Properties predicted by machine learning for possibly hypothetical materials:

amorphous Ag48Ge27Zr25 oxide by ML-r2SCAN with HSE06's shift (remark: a learned potential made the glass; this method failed a lab check) -> refractive index at a wavelength of 633 nm 2.082
glassy Zr–Al–O–N (20.4 at.% Zr, 17.4 at.% Al, 52.9 at.% O and 9.3 at.% N) by ML-r2SCAN with HSE06's shift (remark: a learned potential made the glass; this method failed a lab check) -> refractive index at a wavelength of 633 nm 2.101